an ML model of a dielectric-dependent hybrid + spin-orbit coupling predicts that the junction between CaZrO3 and KNbO3 on Ba0.5Pb0.5Sn0.5Ti0.5O3(001) (remark: this method failed a lab check) has an electron barrier from the first layer into the second of -2.8 eV.
an ML model of a dielectric-dependent hybrid + spin-orbit coupling gives the junction between La0.5Y0.5Ga0.5Lu0.5O3 and Bi0.5La0.5ScO3 on Ba0.5Pb0.5TiO3(001) (remark: this method failed a lab check) an electron barrier from the first layer into the second of -2.1 eV.
an ML model of a dielectric-dependent hybrid + spin-orbit coupling gives the junction between β-In0.5Al0.5GaO3 and β-Ga1.75Al0.25O3 on β-Al1.25In0.5Ga0.25O3(001) (remark: this method failed a lab check) an electron barrier from the first layer into the second of 0.2 eV.
an ML model of a dielectric-dependent hybrid + spin-orbit coupling gives β-In0.25Ga1.75O3/β-Al0.25In0.5Ga1.25O3 on β-Al0.75In0.25GaO3(−201) (remark: this method failed a lab check) an electron barrier from the first layer into the second of 0.0 eV.
an ML model of a dielectric-dependent hybrid + spin-orbit coupling gives the junction between β-Al0.25In0.5Ga1.25O3 and β-Al0.75In0.5Ga0.75O3 on β-Ga2O3(−201) (remark: this method failed a lab check) an electron barrier from the first layer into the second of 0.2 eV.
an ML model of a dielectric-dependent hybrid + spin-orbit coupling predicts that the junction between β-Ga1.25Al0.75O3 and β-Al1.25In0.5Ga0.25O3 on β-Al0.75Ga1.25O3(−201) (remark: this method failed a lab check) has an electron barrier from the first layer into the second of -0.1 eV.
an ML model of a dielectric-dependent hybrid + spin-orbit coupling predicts that the junction between β-Ga2O3 and β-In0.5Al0.5GaO3 on β-Al1.5In0.5O3(001) (remark: this method failed a lab check) has an electron barrier from the first layer into the second of 0.0 eV.
an ML model of a dielectric-dependent hybrid + spin-orbit coupling predicts that the junction between Bi0.5La0.5ScO3 and Ba0.5Sr0.5Hf0.25Sn0.75O3 on NdScO3(001) (remark: this method failed a lab check) has an electron barrier from the first layer into the second of -0.2 eV.
an ML model of a dielectric-dependent hybrid + spin-orbit coupling gives the junction between β-AlGaO3 and β-Al1.5In0.25Ga0.25O3 on β-Al0.75In0.25GaO3(001) (remark: this method failed a lab check) an electron barrier from the first layer into the second of 0.0 eV.
an ML model of a dielectric-dependent hybrid + spin-orbit coupling predicts that the junction between β-Ga1.5Al0.5O3 and β-In0.25Al0.75GaO3 on β-Al1.5In0.5O3(−201) (remark: this method failed a lab check) has an electron barrier from the first layer into the second of 0.2 eV.
an ML model of a dielectric-dependent hybrid + spin-orbit coupling gives β-In0.25Ga1.75O3/β-Al1.5In0.5O3 on β-Ga2O3(001) (remark: this method failed a lab check) an electron barrier from the first layer into the second of 1.0 eV.
an ML model of a dielectric-dependent hybrid + spin-orbit coupling gives the junction between SrTi0.5Hf0.5O3 and BaTiO3 on SrTiO3(001) (remark: this method failed a lab check) an electron barrier from the first layer into the second of -1.0 eV.
an ML model of a dielectric-dependent hybrid + spin-orbit coupling predicts that the junction between BaSnO3 and BiInO3 on KNbO3(001) (remark: this method failed a lab check) has an electron barrier from the first layer into the second of 1.4 eV.
an ML model of a dielectric-dependent hybrid + spin-orbit coupling predicts that the junction between β-Ga1.75In0.25O3 and β-In0.5Al0.5GaO3 on β-Al0.75Ga1.25O3(010) (remark: this method failed a lab check) has an electron barrier from the first layer into the second of 0.1 eV.
an ML model of a dielectric-dependent hybrid + spin-orbit coupling predicts that the junction between β-Al0.25In0.25Ga1.5O3 and β-AlGa0.75In0.25O3 on β-Al0.75Ga1.25O3(010) (remark: this method failed a lab check) has an electron barrier from the first layer into the second of 0.7 eV.
an ML model of a dielectric-dependent hybrid + spin-orbit coupling gives the junction between β-Al0.25In0.5Ga1.25O3 and β-Al1.25In0.5Ga0.25O3 on β-Al0.75Ga1.25O3(010) (remark: this method failed a lab check) an electron barrier from the first layer into the second of 0.7 eV.
an ML model of a dielectric-dependent hybrid + spin-orbit coupling predicts that the junction between AgTaO3 and BiY0.5Al0.5O3 on SrTiO3(001) (remark: this method failed a lab check) has an electron barrier from the first layer into the second of 0.2 eV.
an ML model of a dielectric-dependent hybrid + spin-orbit coupling predicts that Sr0.5Ca0.5TiO3/PbTiO3 on SrHfO3(001) (remark: this method failed a lab check) has an electron barrier from the first layer into the second of -0.2 eV.
an ML model of a dielectric-dependent hybrid + spin-orbit coupling gives the junction between KTaO3 and Na0.5Ag0.5Nb0.75Ta0.25O3 on Sr0.5Pb0.5TiO3(001) (remark: this method failed a lab check) an electron barrier from the first layer into the second of -0.4 eV.
an ML model of a dielectric-dependent hybrid + spin-orbit coupling gives the junction between β-Ga1.5Al0.5O3 and β-In0.25Al0.75GaO3 on β-Al1.5Ga0.5O3(−201) (remark: this method failed a lab check) an electron barrier from the first layer into the second of 0.1 eV.
an ML model of a dielectric-dependent hybrid + spin-orbit coupling predicts that Ba0.5Pb0.5Hf0.75Sn0.25O3/Ba0.5Sr0.5HfO3 on SrHf0.75Ti0.25O3(001) (remark: this method failed a lab check) has an electron barrier from the first layer into the second of 1.0 eV.
an ML model of a dielectric-dependent hybrid + spin-orbit coupling predicts that the junction between β-AlGaO3 and β-Al1.5In0.25Ga0.25O3 on β-Al0.5Ga1.5O3(001) (remark: this method failed a lab check) has an electron barrier from the first layer into the second of -0.1 eV.
an ML model of a dielectric-dependent hybrid + spin-orbit coupling gives the junction between Ag0.5Na0.5NbO3 and KTaO3 on BiAl0.25Sc0.75O3(001) (remark: this method failed a lab check) an electron barrier from the first layer into the second of 0.4 eV.
an ML model of a dielectric-dependent hybrid + spin-orbit coupling gives the junction between β-Ga0.75Al1.25O3 and β-Al0.25In0.25Ga1.5O3 on β-Ga2O3(−201) (remark: this method failed a lab check) an electron barrier from the first layer into the second of -0.9 eV.
an ML model of a dielectric-dependent hybrid + spin-orbit coupling predicts that the junction between β-Ga1.75In0.25O3 and β-Ga1.25Al0.75O3 on β-Al0.5Ga1.5O3(010) (remark: this method failed a lab check) has an electron barrier from the first layer into the second of 1.1 eV.
an ML model of a dielectric-dependent hybrid + spin-orbit coupling gives LaScO3/La0.5Y0.5ScO3 on Ba0.5Sr0.5TiO3(001) (remark: this method failed a lab check) an electron barrier from the first layer into the second of 0.1 eV.
an ML model of a dielectric-dependent hybrid + spin-orbit coupling gives the junction between NaNb0.75Ta0.25O3 and KTaO3 on NdScO3(001) (remark: this method failed a lab check) an electron barrier from the first layer into the second of 0.3 eV.
an ML model of a dielectric-dependent hybrid + spin-orbit coupling gives the junction between β-Al0.25In0.5Ga1.25O3 and β-Al1.5In0.25Ga0.25O3 on β-Al0.5Ga1.5O3(010) (remark: this method failed a lab check) an electron barrier from the first layer into the second of 1.3 eV.
an ML model of a dielectric-dependent hybrid + spin-orbit coupling predicts that CaZrO3/SrZr0.25Hf0.75O3 on Sr0.5Pb0.5Zr0.25Ti0.75O3(001) (remark: this method failed a lab check) has an electron barrier from the first layer into the second of 0.0 eV.
an ML model of a dielectric-dependent hybrid + spin-orbit coupling predicts that the junction between β-Ga1.5In0.5O3 and β-AlGa0.5In0.5O3 on β-Al0.75Ga1.25O3(−201) (remark: this method failed a lab check) has an electron barrier from the first layer into the second of 0.4 eV.
an ML model of a dielectric-dependent hybrid + spin-orbit coupling gives the junction between β-In0.5Al0.5GaO3 and β-Ga2O3 on β-Al0.25Ga1.75O3(010) (remark: this method failed a lab check) an electron barrier from the first layer into the second of 0.1 eV.
an ML model of a dielectric-dependent hybrid + spin-orbit coupling predicts that the junction between β-Al0.25In0.25Ga1.5O3 and β-Al0.75In0.5Ga0.75O3 on β-Al0.25Ga1.75O3(010) (remark: this method failed a lab check) has an electron barrier from the first layer into the second of -0.1 eV.